ML-estimated energy gap of Ba₃Se₃FO₈ at 300 K: 4.30 eV
ML-estimated energy gap of Sr2InSbTe5 at 300 K: 0.23 eV
ML-estimated energy gap of Cu1.72Pd0.0099Se4Zn1.16Sn0.9801 at 300 K: 1.08 eV
ML-estimated energy gap of Tl₃Nb₂SiSbS₁₁ at 300 K: 2.15 eV
ML-estimated energy gap of Sc₃Si₅N₉O at 300 K: 3.91 eV
ML-estimated energy gap of Cu₃CaH₆Cl₂O₆ at 300 K: 3.59 eV
ML-estimated energy gap of V₂MnTe₂O₁₁ at 300 K: 2.13 eV
ML-estimated energy gap of CrSbS₄ (C2/m) at 300 K: 1.03 eV
ML-estimated energy gap of Y0.2Ce0.8SF (P4/nmm) at 300 K: 2.03 eV
ML-estimated energy gap of YSe3Al at 300 K: 2.96 eV
ML-estimated energy gap of Mg₁.₁Ga₁.₈Ge₀.₀₉Sn₀.₀₁O₄ at 300 K: 4.95 eV
ML-estimated energy gap of Ca₀.₇₉Cu₀.₂₁O at 300 K: 1.82 eV